Machine-learned estimates follow: all values approximate what the named method would give, and none is a calculation or measurement. Some random noise has been added.

The ML-HSE06 prediction for the pair binding strength (energy by which the neutral pair lies below its separate neutral constituents) of the Nb-on-In substitution paired with substitutional Sn on the In site at nearest-neighbour distance in bixbyite In2O3 is -0.7 eV.
Entry for a defect pair in Ge with the Ti interstitial next to the Al_i defect: ML-HSE06 binding energy (cost of moving the two defects far apart, all species neutral) = 1.0 eV.
The segregation energy (negative when the best interface site is more stable than a site inside the semiconductor) that ML-r2SCAN assigns to interstitial Ti at the interface of Au (fcc) on Ge(001) (remark: an idealized interface) is -3.0 eV.
Estimated pairing energy (isolated neutral defects minus neutral pair, positive if bound) for the As_Ge substitutional defect with Mn at an interstitial site as its nearest neighbour in Ge (Fd-3m) (ML-HSE06): about 0.69 eV.
We report the ML-HSE06 pair stabilization energy (energy saved by combining two neutral defects into a neutral complex) for an interstitial Al atom next to a single B atom replacing Al in θ-Al2O3 as about 2.0 eV.
Note that the ML-r2SCAN relaxed work of separation for Al3Sc(111) on TiSi2(001) (C49 structure) with B at an areal density of 3.5 nm^-2 where the two meet (remark: not checked against measurements) is 1.95 J/m².
With exchange and correlation described by ML-HSE06, the binding energy for the nearest-neighbour configuration of one Zn atom in place of a host Ge atom and interstitial Au in germanium (remark: all defects neutral) is 0.8 eV.
